* HoGa2O4Cl (P4/mmm), at 300 K: ML-r2SCAN median free path (heat carriers) 28.4 nm
* Y6Sc2SeO3 (P42/m): ML-r²SCAN+rVV10 reflectance (650 nm) 47.9 %
* Sc4RhPd2 (Cmmm): ML-r2SCAN interband ε2 (0.75 eV) 46.9
* K9Co7O16 (P2): ML-r²SCAN+U distance to the next conduction band of its spin 0.01 eV
* Ge2MnO3 (C2/c), neutral point defect V_Mn, Mn-rich: ML-r²SCAN+U change of net moment 4.27 μB
* LiTiO3 (P61): ML-HSE06 estimated least direct gap 4.10 eV
* MnWF7 (P21212): ML-r²SCAN+U distance to the next conduction band of its spin 0.00 eV
* Hf6SeAu2 (P-62m): ML-r2SCAN elastic constant (C11) 205 GPa